| crystal | symmetry | case | theory | remark | result |
|---|---|---|---|---|---|
| SrCa$_2$I$_6$ | P-4m2, tetragonal | - | ML-HSE06 hybrid DFT | - | predicted band gap 4.73 eV |
| CsYGe$_2$Cl$_8$ | P-1, triclinic | (-111) face | ML-r2SCAN+rVV10 | - | VBM depth below vacuum 6.73 eV |
| BaAl$_2$Sb$_2$O$_7$ | R32, rhombohedral | N$_{\mathrm{O}}$, in the growth that favours it most | ML-r2SCAN with HSE06 band edges | further charges may be stable | formation energy (E$_F$ = E$_g$/2) 3.41 eV |
| Th$_3$Ir$_3$O$_{11}$ | Pn-3, cubic | neutral V$_{\mathrm{O}}$, O-rich | ML-r2SCAN meta-GGA | - | energy of formation 3.58 eV |
| BaBiBS$_4$ | C2/m, monoclinic | - | ML-r2SCAN+rVV10 | - | hole effective mass m$_h$* 1.12 m₀ |
| K$_2$RaSn$_2$Se$_6$ | R3, rhombohedral | temperature: 300 | ML-r2SCAN+rVV10 | - | average LTC at room temperature excluding isotope scattering, from r2SCAN Boltzmann transport calculations 0.321 W/(m K) |
| C$_{38}$H$_{20}$N$_4$O$_2$ | P-1, triclinic | - | ML-r2SCAN meta-GGA | - | predicted band gap 1.64 eV |
| crystalline RuAuN$_2$ in contact with a-Al$_2$O$_3$, interfacial oxygen 2 nm⁻² | - | - | ML-r2SCAN meta-GGA | a learned potential made the glass; this method failed a lab check | effective work function 4.98 eV |
| Ag2ZnGeSe2S2 | Pmn21 | (010) surface | ML-r2SCAN meta-GGA | - | VBM depth below vacuum 5.44 eV |
| InAlTe3 | Cc | Te vacancy, in the growth that favours it most | ML-r2SCAN+rVV10 with HSE06 band edges | further charges may be stable | formation energy (E$_F$ = E$_g$/2) 1.08 eV |
| a-Zn$_{26.9}$Ge$_{10.7}$Sn$_3$Ga$_{2.1}$O$_{57.4}$ | - | - | ML-r2SCAN+rVV10 | a learned potential made the glass | E-modulus 90 GPa |
| ZnCd4S5 | R3m | - | ML-r2SCAN and r2SCAN+rVV10 | - | static ε$_r$ 8.9 |
| Cu$_3$TaS$_4$ (copper tantalum sulfide) | P-43m, cubic | Ta$_{\mathrm{Cu}}$ | ML-HSE06 hybrid DFT | further charges may be stable | E(0/+) - E$_{VBM}$ 1.28 eV |
| HfNb2O7 | Pnma | - | ML-r2SCAN and r2SCAN+rVV10 | - | static ε$_r$ 25.3 |
| CsGeB$_3$O$_7$ | I-4, tetragonal | - | ML-r2SCAN meta-GGA | - | hole effective mass m$_h$* 6.6 m₀ |
| ScAlCo | Imma, orthorhombic | (211) face | ML-r2SCAN meta-GGA | - | surface formation energy 1.79 J m-2 |
| CoTaSiP metallic glass (atomic ratio Co:Ta:Si:P = 59:17:13:11) | - | - | ML-r2SCAN meta-GGA | a learned potential made the glass | gravimetric density 10.09 g/cm^3 |
| TiNb$_3$In$_2$C$_2$ | P3m1, trigonal | (01-12) face | ML-r2SCAN+rVV10 | - | surface formation energy 2.22 J m-2 |
| Rb$_2$CaEuAs$_2$ | P-4m2, tetragonal | - | ML-r2SCAN+rVV10 | - | average electron effective mass 0.43 m₀ |
| a-Ge$_{19.3}$Si$_{8.3}$Y$_{6.9}$O$_{65.5}$ | - | - | ML-r2SCAN with HSE06's shift | a learned potential made the glass; this method failed a lab check | predicted Tauc gap energy E$_T$ 5.05 eV |
| La2TaC2 | Cmm2 | (111) surface | ML-r2SCAN meta-GGA | - | electron work function 2.71 eV |
| K0.5Ag0.5Nb0.5Sb0.5O3/SrTiO3 on KTaO3(001) | - | - | an ML model of a dielectric-dependent hybrid + SOC | this method failed a lab check | barrier height for holes going from K$_{0.5}$Ag$_{0.5}$Nb$_{0.5}$Sb$_{0.5}$O$_3$ to SrTiO$_3$ -0.29 eV |
| BiCrRhO6 | P-31c | Bi migration by the vacancy mechanism, charge: 3, path: the easiest | ML-r2SCAN+U on a learned potential's paths | - | migration barrier 2.27 eV |
| Pb2As2Se6 | P21/c | - | ML-HSE06 with spin-orbit coupling where it matters, averaged at 300 K, over all directions | - | direction-averaged hole mass from HSE06 0.90 m₀ |